Learned estimates of DFT results:

At the ML-r2SCAN meta-GGA level, tetragonal Mn<sub>4</sub>V<sub>5</sub>Ga<sub>17</sub>CoPd<sub>2</sub> (I-4m2) shows an average interband ε₂ between 800 and 2500 nm of 35.9. At the ML-r2SCAN meta-GGA level, cubic Ir<sub>2</sub>HfSn (Fm-3m) shows an average interband ε₂ between 800 and 2500 nm of 20.4. According to ML-r2SCAN meta-GGA, LaZr2ZnCr6Sn2 (R-3) has an average interband ε₂ between 800 and 2500 nm of 29.4. According to ML-r2SCAN meta-GGA, cubic MgPdAgRh (F-43m) has an average interband ε₂ between 800 and 2500 nm of 28.3. According to ML-r2SCAN meta-GGA, Cu2MoMnB4 (Pmm2) has an average interband ε₂ between 800 and 2500 nm of 34.8. At the ML-r2SCAN+rVV10 level, Mn7CoTe24 (Pmma) shows an average interband ε₂ between 800 and 2500 nm of 25.5. At the ML-r2SCAN meta-GGA level, ScAl2Ge2 (I4/mmm) shows an average interband ε₂ between 800 and 2500 nm of 32.0. According to ML-r2SCAN meta-GGA, tetragonal CaLa<sub>2</sub>Cu (P4/mmm) has an average interband ε₂ between 800 and 2500 nm of 36.3. At the ML-r2SCAN meta-GGA level, orthorhombic Zr<sub>2</sub>AuC (Cmcm) shows an average interband ε₂ between 800 and 2500 nm of 28.7. At the ML-r2SCAN meta-GGA level, tetragonal TiZr<sub>4</sub>Zn<sub>2</sub>Ge (P4/mmm) shows an average interband ε₂ between 800 and 2500 nm of 40.4. According to ML-r2SCAN meta-GGA, Ta4CN (C2/m) has an average interband ε₂ between 800 and 2500 nm of 24.0. At the ML-r2SCAN meta-GGA level, orthorhombic HfThZrTa<sub>14</sub>Fe (Cmmm) shows an average interband ε₂ between 800 and 2500 nm of 49.4. According to ML-r2SCAN meta-GGA, VTiZr2 (F-43m) has an average interband ε₂ between 800 and 2500 nm of 33.9. At the ML-r2SCAN+rVV10 level, monoclinic Zr<sub>4</sub>PTe<sub>4</sub> (C2/m) shows an average interband ε₂ between 800 and 2500 nm of 13.8. According to ML-r2SCAN meta-GGA, hexagonal ScCu<sub>3</sub>Zn<sub>2</sub> (P6<sub>3</sub>/mmc) has an average interband ε₂ between 800 and 2500 nm of 43.6. At the ML-r2SCAN meta-GGA level, monoclinic MnSn<sub>2</sub>Te<sub>3</sub>Pt<sub>10</sub> (C2/c) shows an average interband ε₂ between 800 and 2500 nm of 45.1.